ML-DFT-r2SCAN gives EuPdSb (space group Pnma, no. 62) a room-temperature resistivity of 47 μΩ-cm.
ML-DFT-r2SCAN predicts that a neutral magnesium monovacancy in BiMgTi(PO₄)₃ (space group R3c, no. 161) (in the magnesium-rich limit) has an E_form of 9.5 eV.
ML-DFT-r2SCAN gives CaCuScSe3 (space group Cmcm) an effective mass of holes of 0.7 mₑ.
ML-DFT-r2SCAN predicts that Mg₇PdIn₂ (space group C2/c, no. 15) has a plasma frequency ω_p of 4.8 eV.
ML-DFT-r2SCAN gives HfSiO₄ covered by crystalline Au₃NbN₄ (remark: a learned potential made the glass; this method failed a lab check) an effective work function of 4.7 eV.
ML-r2SCAN+rVV10 predicts that V₄CuSi₄RuRh₂ (space group P4mm, no. 99) has an elastic shear modulus of 101 GPa.
ML-r2SCAN+U predicts that Ba₃NiWO₇ (space group I4mm, no. 107) has a formation enthalpy of -2.7 eV atom⁻¹.
ML-r2SCAN+rVV10 predicts that a rhombohedral Ni₃Se₂(10-11)/rhombohedral RbTmS₂(10-14) stack (remark: this method failed a lab check) has an ideal work of separation (W_sep) of 0.7 J m-2.
ML-G0W0 with spin-orbit coupling predicts that CaPt(BO₃)₂ (space group R-3, no. 148) has an estimated band gap of 4.7 eV.
ML-HSE06, on the structure from r2SCAN gives ScGeBO₅ (space group P6₃/mmc, no. 194) a high-frequency dielectric constant (HSE06) of 3.3.
ML-DFT-r2SCAN predicts that amorphous In68Zn20Sn7Ga5 oxide (remark: a learned potential made the glass) has a low-frequency dielectric constant of 15.
ML-r2SCAN+rVV10 predicts that a Rb₃Na₂CuP₂(001) slab (space group C2/c, no. 15) (from the bulk band edges) has an ionization potential of 1.8 eV.
ML-DFT-r2SCAN predicts that Eu₈Sb₃AsS₂ (space group C2, no. 5) has an estimated band gap of 0.0 eV.
ML-DFT-r2SCAN predicts that the TiPt₈/CdZnTe₂(001) interface has a specific interfacial energy of 0.7 J m-2.
an ML model of a dielectric-dependent hybrid+SOC gives Ba0.5Sr0.5TiO3/NaTa0.25Nb0.75O3 on LaGaO3(001) (remark: this method failed a lab check) a valence-band offset (first layer minus the second layer) of 0.5 eV.
ML-r2SCAN+rVV10 predicts that BaZr(BO₃)₂ (space group R-3c, no. 167) has an effective mass of holes of 2.1 mₑ.